crystal	symmetry	system	functional	remark	result
Ca3AlAs3	P6_3/m	-	ML-r2SCAN meta-GGA	-	bulk modulus 44.1 GPa
K-terminated cubic perovskite-type KMgF3(001) covered by Rh(001)	-	-	ML-r2SCAN+rVV10 with HSE06 band edges	-	electron barrier 5.71 eV
glassy Te75Ga25	-	-	ML-r2SCAN+D3	a learned potential made the glass	predicted gap without tail states 1.00 eV
Li2Mo2Se3	P-1	vacant Li site	ML-HSE06 hybrid DFT	further charges may be stable	transition level above valence band (0/-1) 0.13 eV
orthorhombic BaTiO3(100) contacted by tetragonal NbGa3(001)	-	-	ML-r2SCAN+rVV10 with HSE06 band edges	this method failed a lab check	electron barrier 0.33 eV
RbCs2Mn2F7	P2_1/c	-	ML-r2SCAN+U	-	mean electron mass 0.48 m_e
Th2Pd2Au	P4/mbm	-	ML-r2SCAN meta-GGA	-	predicted band gap 0.00 eV
H12C10N4O7	C2/c	C on N's site	ML-r2SCAN with HSE06 band edges	further charges may be stable	transition level above valence band (0/-1) 2.32 eV
Mg(10-10)–arsenene monolayer interface	-	-	ML-r2SCAN+rVV10	-	unrelaxed work of separation 0.53 J/m²
YAsO4	I4_1/a	-	ML-r2SCAN meta-GGA	-	mean lattice thermal conductivity with one isotope of each element at 300 K by the Boltzmann equation in r2SCAN 11.1 W/(m K)
Al0.75Ga0.25As0.875P0.125/In0.1875Al0.75Ga0.0625As heterostructure, pseudomorphic on InP(001)	-	-	ML-HSE06 with spin–orbit coupling	this method failed a lab check	electron barrier from the first layer into the second 0.15 eV
Zn3Bi2P2O11	C2/c	O vacancy hopping, ion charge: -2, path: the easiest	ML-r2SCAN on a learned potential's paths	-	migration barrier 0.65 eV
SnZr on amorphous HfO2	-	-	ML-r2SCAN meta-GGA	a learned potential made the glass; this method failed a lab check	effective work function 3.67 eV
orthorhombic GeS(100) contacted by cubic NdSe(100)	-	-	ML-r2SCAN+rVV10 with HSE06 band edges	this method failed a lab check; 4f levels left out	electron barrier 0.27 eV
PbZrxTi1−xO3 (x = 0.25)/SrTiO3 heterostructure, pseudomorphic on LaGaO3(001)	-	-	an ML model of a dielectric-dependent hybrid with spin–orbit coupling	this method failed a lab check	hole barrier from the first layer into the second 0.90 eV
GaN/Mg0.1875Cd0.0625Zn0.75O heterostructure, pseudomorphic on Cd0.25Zn0.75O(10−10)	-	-	ML-HSE06 with spin–orbit coupling	this method failed a lab check	electron barrier from the first layer into the second -0.12 eV
BiSnS2Br	C2/m	-	ML-r2SCAN meta-GGA	-	hole mass 0.63 m_e
Sm on β-Ga2O3(100)	-	-	ML-r2SCAN with HSE06 band edges	this method failed a lab check; 4f levels left out	electron barrier 0.05 eV
glassy (ZrO2)0.795(Nb2O5)0.205	-	-	ML-r2SCAN meta-GGA	a learned potential made the glass	static dielectric constant 23.9
tetragonal HfSiO4(100)/orthorhombic GeS(001) interface	-	-	ML-r2SCAN+rVV10 with HSE06 band edges	-	valence offset (film less substrate) -3.73 eV
LiGdZrAgTe9	P-1	-	ML-r2SCAN meta-GGA	-	energy of formation -0.72 eV/atom
Zr5ZnGaPdPt2	I422	-	ML-r2SCAN meta-GGA	-	plasma frequency 2.59 eV
rhombohedral CsICl2(01-12) contacted by cubic Au(110)	-	-	ML-r2SCAN+rVV10 with HSE06 band edges	this method failed a lab check	electron barrier 1.32 eV
KLi2LaSb2	P-3m1	-	ML-r2SCAN+rVV10	-	mean electron mass 0.65 m_e
YCrO4Br	C2/m	-	ML-r2SCAN meta-GGA	without LO-TO splitting	top optical phonon 982 cm-1
HfZr6Sc4Sn4N7	P6_3mc	-	ML-r2SCAN meta-GGA	-	plasma frequency 3.67 eV
SmAgIn2	Cmcm	-	ML-r2SCAN, quasi-harmonic to first order	-	mean linear thermal expansion at 300 K by r2SCAN 17.0 10⁻⁶/K
amorphous Ge18Si6Se76	-	-	ML-r2SCAN+D3	a learned potential made the glass	formation energy -0.16 eV/atom
Ba2AgSeO6	I4/m	-	ML-r2SCAN meta-GGA	-	mean electron mass 2.33 m_e
Ag2HgSiTe3Se	Cm	-	ML-r2SCAN and r2SCAN+rVV10	-	electronic permittivity 10.5
ordered CaZn0.5Hg0.5F4	P-1	-	ML-HSE06 hybrid DFT	-	predicted band gap 5.00 eV
Ba8Hg8OSe15	P1	-	ML-HSEsol	-	predicted band gap 2.25 eV